Estimated by a model fitted to DFT

Formula; Functional; Remark; Work of separation [J/m²]
LuPd(111) [Pm-3m] grown on Ti3AlC(100) [Pm-3m]; ML-estimated r²SCAN+rVV10; -; 2.95
I41/amd Sn(100) on Cmce P(010); ML-estimated r²SCAN+rVV10; this method failed a lab check: work of separation; 0.48
Nb3Si2(110) [P4/mbm] grown on BAs(110) [F-43m]; ML-estimated r²SCAN+rVV10; this method failed a lab check: work of separation; 3.76
TaN(10-10) [P-62m] grown on Co2MnAl(111) [Fm-3m]; ML-estimated r²SCAN+rVV10; -; 4.49
CuI(110) [F-43m] grown on PrN(100) [Fm-3m]; ML-estimated r²SCAN+rVV10; -; 0.4
PdTe(10-10) [P63/mmc] grown on Pt2Te3(0001) [R-3m]; ML-estimated r²SCAN+rVV10; -; 0.37
IrF3(10-11) [R-3c] grown on Ge2ON2(010) [Cmc21]; ML-estimated r²SCAN+rVV10; -; 1.88
Al(110) [Fm-3m] grown on ScSe(100) [Fm-3m]; ML-estimated r²SCAN+rVV10; -; 1.08
Ni3N(10-11) [P6322] grown on Hf(10-10) [P63/mmc]; ML-estimated r²SCAN+rVV10; -; 5.16
Ca(110) [Fm-3m] grown on K2O(110) [Fm-3m]; ML-estimated r²SCAN+rVV10; this method failed a lab check: work of separation; 1.01
Cu3Ge(001) [Pmmn] grown on Ni(111) [Fm-3m]; ML-estimated r²SCAN+rVV10; -; 3.27
Cmcm NiB(111) on Fm-3m PtIn2(111); ML-estimated r²SCAN+rVV10; -; 1.7